{"formula": "TaN on GaN(0001)", "xc": "ML-r2SCAN with HSE06 band edges", "remark": "this method failed a lab check", "p-SBH [eV]": 2.62}
{"formula": "Ta2Si on F-terminated diamond(001)", "xc": "ML-r2SCAN with HSE06 band edges", "remark": "this method failed a lab check", "p-SBH [eV]": 4.30}
{"formula": "film of TiOs on 4H-SiC(000-1)", "xc": "ML-r2SCAN with HSE06 band edges", "remark": "this method failed a lab check", "p-SBH [eV]": 1.45}
{"formula": "film of HfMo2 on In2AsP(110)", "xc": "ML-r2SCAN with HSE06 band edges", "remark": "this method failed a lab check", "p-SBH [eV]": 0.86}
{"formula": "film of ScPd on Ga2AsP(110)", "xc": "ML-r2SCAN with HSE06 band edges", "remark": "this method failed a lab check", "p-SBH [eV]": 0.92}
{"formula": "film of V3Si on H-terminated diamond(110)", "xc": "ML-r2SCAN with HSE06 band edges", "remark": "this method failed a lab check", "p-SBH [eV]": 0.36}
{"formula": "film of CaSi on α-Ga2O3(0001)", "xc": "ML-r2SCAN with HSE06 band edges", "remark": "this method failed a lab check", "p-SBH [eV]": 4.76}
{"formula": "film of RhIn on CdZnTe2(110)", "xc": "ML-r2SCAN with HSE06 band edges", "remark": "this method failed a lab check", "p-SBH [eV]": 0.81}
{"formula": "film of ErSi on AlN(0001)", "xc": "ML-r2SCAN with HSE06 band edges", "remark": "this method failed a lab check; 4f levels left out", "p-SBH [eV]": 3.53}
{"formula": "film of NiSi2 on ZnO(10-10)", "xc": "ML-r2SCAN with HSE06 band edges", "remark": "this method failed a lab check", "p-SBH [eV]": 2.72}
{"formula": "Zr3Au on AlGaAs2(001)", "xc": "ML-r2SCAN with HSE06 band edges", "remark": "this method failed a lab check", "p-SBH [eV]": 1.05}
{"formula": "GdB6 on GaAs(001)", "xc": "ML-r2SCAN with HSE06 band edges", "remark": "this method failed a lab check; 4f levels left out", "p-SBH [eV]": 0.79}
{"formula": "film of MgLa on diamond(110)", "xc": "ML-r2SCAN with HSE06 band edges", "remark": "this method failed a lab check", "p-SBH [eV]": 1.07}
{"formula": "film of Pd2B on Ge(111)", "xc": "ML-r2SCAN with HSE06 band edges", "remark": "this method failed a lab check", "p-SBH [eV]": -0.01}
{"formula": "LaNi3 on ZnO(0001)", "xc": "ML-r2SCAN with HSE06 band edges", "remark": "this method failed a lab check", "p-SBH [eV]": 3.08}
{"formula": "ZrAs on AlGaN2(0001)", "xc": "ML-r2SCAN with HSE06 band edges", "remark": "this method failed a lab check", "p-SBH [eV]": 2.94}
{"formula": "film of Hf2Ga3 on AlP(001)", "xc": "ML-r2SCAN with HSE06 band edges", "remark": "this method failed a lab check", "p-SBH [eV]": 1.72}
{"formula": "film of PdGa5 on GaN(10-10)", "xc": "ML-r2SCAN with HSE06 band edges", "remark": "this method failed a lab check", "p-SBH [eV]": 2.17}
{"formula": "film of Pd3Pb on SiGe(110)", "xc": "ML-r2SCAN with HSE06 band edges", "remark": "this method failed a lab check", "p-SBH [eV]": 0.27}
{"formula": "film of La2Ni3 on H-terminated diamond(001)", "xc": "ML-r2SCAN with HSE06 band edges", "remark": "this method failed a lab check", "p-SBH [eV]": 1.81}
{"formula": "film of TiSi2 on O-terminated diamond(110)", "xc": "ML-r2SCAN with HSE06 band edges", "remark": "this method failed a lab check", "p-SBH [eV]": 2.23}
{"formula": "film of Rh2Sn on In2AsP(001)", "xc": "ML-r2SCAN with HSE06 band edges", "remark": "this method failed a lab check", "p-SBH [eV]": 0.68}
{"formula": "AuCu on CdZnTe2(001)", "xc": "ML-r2SCAN with HSE06 band edges", "remark": "this method failed a lab check", "p-SBH [eV]": 0.70}
{"formula": "film of RhIn on BeTe(001)", "xc": "ML-r2SCAN with HSE06 band edges", "remark": "this method failed a lab check", "p-SBH [eV]": 0.50}
{"formula": "film of ScB12 on 6H-SiC(0001)", "xc": "ML-r2SCAN with HSE06 band edges", "remark": "this method failed a lab check", "p-SBH [eV]": 1.91}
{"formula": "NiAs on AlN(000-1)", "xc": "ML-r2SCAN with HSE06 band edges", "remark": "this method failed a lab check", "p-SBH [eV]": 2.59}
{"formula": "film of Pt2Ge on Si(111), with segregated S", "xc": "ML-r2SCAN with HSE06 band edges", "remark": "this method failed a lab check", "p-SBH [eV]": 0.61}
{"formula": "film of ZrGe on ZnO(000-1)", "xc": "ML-r2SCAN with HSE06 band edges", "remark": "this method failed a lab check", "p-SBH [eV]": 2.40}
{"formula": "film of HfSi on AlN(000-1)", "xc": "ML-r2SCAN with HSE06 band edges", "remark": "this method failed a lab check", "p-SBH [eV]": 3.47}
{"formula": "film of YH2 on SiGe(001)", "xc": "ML-r2SCAN with HSE06 band edges", "remark": "this method failed a lab check", "p-SBH [eV]": 0.69}
{"formula": "film of NiAl on ZnS(001)", "xc": "ML-r2SCAN with HSE06 band edges", "remark": "this method failed a lab check", "p-SBH [eV]": 2.16}
{"formula": "film of ZrOs2 on AlGaN2(0001)", "xc": "ML-r2SCAN with HSE06 band edges", "remark": "this method failed a lab check", "p-SBH [eV]": 2.90}